{"formula": "YPd3–CdTe(001) interface", "xc": "ML-r²SCAN with HSE06 band edges", "remark": "this method failed a lab check", "EF − Ev at the interface [eV]": 1.0}
{"formula": "ErSi–BAs(001) interface", "xc": "ML-r²SCAN with HSE06 band edges", "remark": "this method failed a lab check; 4f levels left out", "EF − Ev at the interface [eV]": 0.6}
{"formula": "Au3In on ZnS(110)", "xc": "ML-r²SCAN with HSE06 band edges", "remark": "this method failed a lab check", "EF − Ev at the interface [eV]": 1.7}
{"formula": "ScGa–SiGe(001) interface", "xc": "ML-r²SCAN with HSE06 band edges", "remark": "this method failed a lab check", "EF − Ev at the interface [eV]": 0.7}
{"formula": "ScCu2Ga–3C-SiC(110) interface", "xc": "ML-r²SCAN with HSE06 band edges", "remark": "this method failed a lab check", "EF − Ev at the interface [eV]": 1.7}
{"formula": "ScB12–AlGaN2(10-10) interface", "xc": "ML-r²SCAN with HSE06 band edges", "remark": "this method failed a lab check", "EF − Ev at the interface [eV]": 2.7}
{"formula": "BeCu–AlN(0001) interface", "xc": "ML-r²SCAN with HSE06 band edges", "remark": "this method failed a lab check", "EF − Ev at the interface [eV]": 2.9}
{"formula": "TiNi–c-BN(001) interface", "xc": "ML-r²SCAN with HSE06 band edges", "remark": "this method failed a lab check", "EF − Ev at the interface [eV]": 2.6}
{"formula": "Sc3In–GaP(001) interface", "xc": "ML-r²SCAN with HSE06 band edges", "remark": "this method failed a lab check", "EF − Ev at the interface [eV]": 1.4}
{"formula": "PtSb–Si(111) interface, with Zr segregation", "xc": "ML-r²SCAN with HSE06 band edges", "remark": "this method failed a lab check", "EF − Ev at the interface [eV]": 0.6}
{"formula": "Er3Si5–c-BN(001) interface", "xc": "ML-r²SCAN with HSE06 band edges", "remark": "this method failed a lab check; 4f levels left out", "EF − Ev at the interface [eV]": 2.6}
{"formula": "Pt3In–SiGe(001) interface", "xc": "ML-r²SCAN with HSE06 band edges", "remark": "this method failed a lab check", "EF − Ev at the interface [eV]": 0.2}
{"formula": "ZrAl3–3C-SiC(110) interface", "xc": "ML-r²SCAN with HSE06 band edges", "remark": "this method failed a lab check", "EF − Ev at the interface [eV]": 1.6}
{"formula": "Pt3In–N-terminated diamond(111) interface", "xc": "ML-r²SCAN with HSE06 band edges", "remark": "this method failed a lab check", "EF − Ev at the interface [eV]": 4.0}
{"formula": "Sc2Pt on AlGaAs2(110)", "xc": "ML-r²SCAN with HSE06 band edges", "remark": "this method failed a lab check", "EF − Ev at the interface [eV]": 1.1}
{"formula": "Nb5Si3 on InP(001)", "xc": "ML-r²SCAN with HSE06 band edges", "remark": "this method failed a lab check", "EF − Ev at the interface [eV]": 1.0}
{"formula": "VCoSi–GaP(110) interface", "xc": "ML-r²SCAN with HSE06 band edges", "remark": "this method failed a lab check", "EF − Ev at the interface [eV]": 1.1}
{"formula": "ReSi–ZnS(001) interface", "xc": "ML-r²SCAN with HSE06 band edges", "remark": "this method failed a lab check", "EF − Ev at the interface [eV]": 2.0}
{"formula": "IrSn on GaN(10-10)", "xc": "ML-r²SCAN with HSE06 band edges", "remark": "this method failed a lab check", "EF − Ev at the interface [eV]": 1.9}
{"formula": "MoP on Si(110), with segregated Se", "xc": "ML-r²SCAN with HSE06 band edges", "remark": "this method failed a lab check", "EF − Ev at the interface [eV]": 0.9}
{"formula": "Sc5Si3–InGaP2(001) interface", "xc": "ML-r²SCAN with HSE06 band edges", "remark": "this method failed a lab check", "EF − Ev at the interface [eV]": 1.1}
{"formula": "Au3Cu–SiGe(001) interface", "xc": "ML-r²SCAN with HSE06 band edges", "remark": "this method failed a lab check", "EF − Ev at the interface [eV]": 0.2}
{"formula": "Nb3Pb–ZnSe(110) interface", "xc": "ML-r²SCAN with HSE06 band edges", "remark": "this method failed a lab check", "EF − Ev at the interface [eV]": 1.4}
{"formula": "YCu2–β-Ga2O3(-201) interface", "xc": "ML-r²SCAN with HSE06 band edges", "remark": "this method failed a lab check", "EF − Ev at the interface [eV]": 4.5}